# Properties predicted by machine learning for possibly hypothetical materials (not simulated directly)

Sb(0001) on top of Ti-ended Ti5Si3(10−11) | ML-r²SCAN+rVV10 (remark: this method failed a lab check) | work of separation: 2.02 J/m²
amorphous SiO2-TiO2-Na2O (molar ratio 86.7:11.2:2) | ML-r2SCAN (remark: a learned potential made the glass) | static dielectric constant: 4.60
orthorhombic RuOF2 (Immm, no. 71) | ML-r²SCAN+rVV10 | shear modulus: 54 GPa
Y5Si2Bi (I4/mcm) | ML-r2SCAN | mean linear thermal expansion at 300 K: 12.3 ppm/K
trigonal Fe12CN2 (P312, no. 149) | ML-r2SCAN | bulk modulus: 187 GPa
rhombohedral SrW2(PO4)3(10-14) (R-3c, no. 167) | ML-r2SCAN | work function: 4.70 eV
Mo2MnCu3 (Pmm2) | ML-r2SCAN | energy of formation: 0.11 eV/atom
Pd (I41/amd), dilute Ni solute | ML-r2SCAN | heat of solution from its element: 0.03 eV
rhombohedral RbNaHfTeO6(11-23) (R3, no. 146) | ML-r2SCAN | surface energy: 1.09 J/m2
V3Mn2Ru (P-3m1), (10-11) surface | ML-r2SCAN | surface energy: 2.63 J/m2
PdAs2(110) (Pa-3)/Sr3GeO(010) (Pnma) interface | ML-r²SCAN+rVV10 (remark: this method failed a lab check) | work of separation: 1.45 J/m²
I4/mcm Hf2Si(101) on Pnma LaBO3(011) | ML-r²SCAN+rVV10 (remark: this method failed a lab check) | work of separation: 1.41 J/m²
LaCuO2 (R-3m), Co on Cu's site | ML-HSE06 (remark: further charges may be stable) | transition level above valence band (+1/0): 1.23 eV
Dy2MoO6 (C2/c), (10-1) surface | ML-r2SCAN | surface energy: 0.92 J/m2
orthorhombic yttrium monoaluminate(110), from the bulk band edges | ML-r2SCAN | ionization energy: 7.00 eV
tetragonal MgZnSi2P4 (I-4, no. 82), Zn–Mg antisite pair, charge: 0 | ML-r2SCAN | energy to exchange two nearby atoms: -0.08 eV
SrLu2O4 (Pnma) | ML-r2SCAN | electronic permittivity: 3.92
Ag(111) contact to ML PdSe2 | ML-r²SCAN+rVV10 | unrelaxed work of separation: 0.99 J/m²
ZrN(100) contact to ML BiOCl | ML-r²SCAN+rVV10 | unrelaxed work of separation: 0.99 J/m²
I-42d AgAlTe2(110) on R3m MoS2(0001) | ML-r²SCAN+rVV10 (remark: this method failed a lab check) | work of separation: 0.19 J/m²
tetragonal KCa2AlSe4(101) (I-42m, no. 121), from the bulk band edges | ML-HSE06 | ionization energy: 4.99 eV
orthorhombic Ca2BAsF12 (Pnma, no. 62), at 300 kelvin | ML-r2SCAN | isotopically pure lattice thermal conductivity: 0.91 W/(m K)
W(110) on top of β-gallia-type Ga2O3(010) | ML-r²SCAN+rVV10 with HSE06 band edges | electron barrier: 0.57 eV
amorphous Se65Ag25Ge5Ir5 | ML-r²SCAN+rVV10 (remark: a learned potential made the glass) | formation energy: -0.05 eV/atom
P63/mmc Al5C3N(0001) on P-3m1 AgScSe2(10-12) | ML-r²SCAN+rVV10 with HSE06 band edges | valence offset (film less substrate): -0.43 eV
MoNi3/diamond(111) metal-semiconductor junction | ML-r²SCAN with HSE06 band edges (remark: this method failed a lab check) | electron barrier: 4.31 eV
β-Al0.25Ga1.75O3/β-Al0.25In0.5Ga1.25O3 on β-In0.25Ga1.75O3(010) | an ML model of a dielectric-dependent hybrid + SOC (remark: this method failed a lab check) | hole barrier from the first layer into the second: -0.07 eV
amorphous TiO2-ZrO2-HfO2 (molar ratio 63:21:16) | ML-r2SCAN (remark: a learned potential made the glass) | static dielectric constant: 26.9
Fm-3m NaCl(110) on R-3c AlF3(01-12) | ML-r²SCAN+rVV10 (remark: this method failed a lab check) | work of separation: 0.57 J/m²
hexagonal Au3Sb2Te2(11-26) (P6/mmm, no. 191) | ML-r²SCAN+rVV10 | work function: 4.71 eV
cubic ScCo4In(331) (F-43m, no. 216) | ML-RPBE | adsorption energy of O by RPBE: -1.30 eV
monoclinic SiSeS(100) (P2_1/c, no. 14), from the bulk band edges | ML-r2SCAN | ionization energy: 6.44 eV